Surrogate-model predictions for possibly hypothetical materials.

* Fe2Co3Pt (space group P-62m): ML-r2SCAN ρ0λ product 10.3 ×10⁻¹⁶ Ω m²
* MgPd15P4 (space group No. 123): ML-r2SCAN ρ0λ product 23.1 ×10⁻¹⁶ Ω m²
* ordered Zr2Te2.5S0.5 (space group No. 12): ML-r2SCAN ρ0λ product 41.2 ×10⁻¹⁶ Ω m²
* Bi3As4Te8 (space group No. 12): ML-r²SCAN+rVV10 ρ0λ product 38.9 ×10⁻¹⁶ Ω m²
* SrCaCoNi4As3 (space group No. 11): ML-r2SCAN ρ0λ product 22.0 ×10⁻¹⁶ Ω m²
* Ti2Cr3Co (space group R-3m): ML-r2SCAN ρ0λ product 11.8 ×10⁻¹⁶ Ω m²
* La2Ir3AsGe4 (space group No. 115): ML-r2SCAN ρ0λ product 18.1 ×10⁻¹⁶ Ω m²
* La8Nd2ThPd2Pt3 (space group No. 107): ML-r2SCAN ρ0λ product 23.0 ×10⁻¹⁶ Ω m²
* LaAuAl4Si2 (space group No. 166): ML-r2SCAN ρ0λ product 26.4 ×10⁻¹⁶ Ω m²
* Cr3VC2 (space group No. 166): ML-r2SCAN ρ0λ product 13.4 ×10⁻¹⁶ Ω m²
* CoZr2Hf9 (space group No. 123): ML-r2SCAN ρ0λ product 15.6 ×10⁻¹⁶ Ω m²
* Au12Ni5Sb (space group Immm): ML-r2SCAN ρ0λ product 15.0 ×10⁻¹⁶ Ω m²
* Cu2CoTi (space group No. 44): ML-r2SCAN ρ0λ product 16.0 ×10⁻¹⁶ Ω m²
* SrLa3Ge8 (space group P-4m2): ML-r2SCAN ρ0λ product 21.7 ×10⁻¹⁶ Ω m²
* Y2Cu2Au (space group No. 127): ML-r2SCAN ρ0λ product 12.5 ×10⁻¹⁶ Ω m²
* Au6NbAl (space group No. 200): ML-r2SCAN ρ0λ product 21.7 ×10⁻¹⁶ Ω m²